Learned estimates of DFT results for materials that may not exist (not simulated directly):

[ML-DFT-r2SCAN] Sr2Mn3As4 (P-1), at 300 K: heat capacity weighted anharmonic linewidth percent of frequency = 1.48
[ML-DFT-r2SCAN] GdCr₂GaAg₂W₂O₁₆ (P3, No. 143), T/K = 300: heat capacity weighted anharmonic linewidth percent of frequency = 5.59
[ML-r2SCAN+rVV10] Li₂SrSiSe₄ (P1, No. 1), T/K = 300: heat capacity weighted anharmonic linewidth percent of frequency = 2.53
[ML-r2SCAN+rVV10] Li₂MnP₂S₆ (C2/c, No. 15), T/K = 300: heat capacity weighted anharmonic linewidth percent of frequency = 4.96
[ML-DFT-r2SCAN] SrMg₂P₂ (P3̄m1, No. 164), T/K = 300: heat capacity weighted anharmonic linewidth percent of frequency = 1.04
[ML-DFT-r2SCAN] RbNaPtF₆ (P312, No. 149), T/K = 300: heat capacity weighted anharmonic linewidth percent of frequency = 5.78
[ML-DFT-r2SCAN] NiTlO(PO4) (Pnma), at 300 K: heat capacity weighted anharmonic linewidth percent of frequency = 2.92
[ML-r2SCAN+rVV10] Tb2Ag2Te3Se (Cm), at 300 K: heat capacity weighted anharmonic linewidth percent of frequency = 5.51
[ML-DFT-r2SCAN] CsGePO (R3m, No. 160), T/K = 300: heat capacity weighted anharmonic linewidth percent of frequency = 2.59
[ML-r2SCAN+U] KTe₂O₄ (Pmmn, No. 59), T/K = 300: heat capacity weighted anharmonic linewidth percent of frequency = 4.89
[ML-DFT-r2SCAN] Sr₂HoTaO₆ (P2₁/c, No. 14), T/K = 300: heat capacity weighted anharmonic linewidth percent of frequency = 2.91
[ML-DFT-r2SCAN] Ca₄Mg₃Te₂O₁₂ (P4̄m2, No. 115), T/K = 300: heat capacity weighted anharmonic linewidth percent of frequency = 4.06
[ML-DFT-r2SCAN] ScTiAgS₅ (Pmn2₁, No. 31), T/K = 300: heat capacity weighted anharmonic linewidth percent of frequency = 5.50
[ML-r2SCAN+U] KVF₄ (C2/c, No. 15), T/K = 300: heat capacity weighted anharmonic linewidth percent of frequency = 6.32
[ML-DFT-r2SCAN] In₃LaN₄ (Cm, No. 8), T/K = 300: heat capacity weighted anharmonic linewidth percent of frequency = 0.80
[ML-DFT-r2SCAN] Li₃Be₂(PO₄)F₄ (I4̄, No. 82), T/K = 300: heat capacity weighted anharmonic linewidth percent of frequency = 2.24
[ML-DFT-r2SCAN] MgCa₃O₄ (P4̄3m, No. 215), T/K = 300: heat capacity weighted anharmonic linewidth percent of frequency = 1.47
[ML-DFT-r2SCAN] Cs2PtC2 (P-3m1), at 300 K: heat capacity weighted anharmonic linewidth percent of frequency = 3.24
[ML-DFT-r2SCAN] Al₅O₃N₃ (Pmm2, No. 25), T/K = 300: heat capacity weighted anharmonic linewidth percent of frequency = 0.32
[ML-DFT-r2SCAN] Nb₂O₅ (niobium pentoxide) (P1, No. 1), T/K = 300: heat capacity weighted anharmonic linewidth percent of frequency = 3.12
[ML-DFT-r2SCAN] Al₄O(AsO₄)₂ (Pnma, No. 62), T/K = 300: heat capacity weighted anharmonic linewidth percent of frequency = 1.06
[ML-r2SCAN+U+rVV10] HfVBr₆ (P3̄1m, No. 162), T/K = 300: heat capacity weighted anharmonic linewidth percent of frequency = 1.89
[ML-DFT-r2SCAN] Sr₂BN₂F (Pnma, No. 62), T/K = 300: heat capacity weighted anharmonic linewidth percent of frequency = 2.69
[ML-r2SCAN+U] Mg₄Mn₅Co₆O₂₀ (P2₁/m, No. 11), T/K = 300: heat capacity weighted anharmonic linewidth percent of frequency = 1.19
[ML-r2SCAN+U] Mg₅Ti₂Mn₃O₁₄ (Pmmn, No. 59), T/K = 300: heat capacity weighted anharmonic linewidth percent of frequency = 1.54
[ML-r2SCAN+U] BiMgO₃ (R3, No. 146), T/K = 300: heat capacity weighted anharmonic linewidth percent of frequency = 3.39
[ML-DFT-r2SCAN] Eu₇Cl₂F₁₂ (P6̄, No. 174), T/K = 300: heat capacity weighted anharmonic linewidth percent of frequency = 4.99
[ML-DFT-r2SCAN] Zn₂Ga₂AgS₅ (P2₁, No. 4), T/K = 300: heat capacity weighted anharmonic linewidth percent of frequency = 2.14
[ML-DFT-r2SCAN] ZnB₂Se₄ (I4̄, No. 82), T/K = 300: heat capacity weighted anharmonic linewidth percent of frequency = 0.67
[ML-r2SCAN+U] ZnTiCo₂O₆ (C2/c, No. 15), T/K = 300: heat capacity weighted anharmonic linewidth percent of frequency = 2.08
[ML-r2SCAN+rVV10] InGa₄Sb₅ (Imm2, No. 44), T/K = 300: heat capacity weighted anharmonic linewidth percent of frequency = 0.61
[ML-DFT-r2SCAN] Na₃AsOS₃ (Cmc2₁, No. 36), T/K = 300: heat capacity weighted anharmonic linewidth percent of frequency = 5.42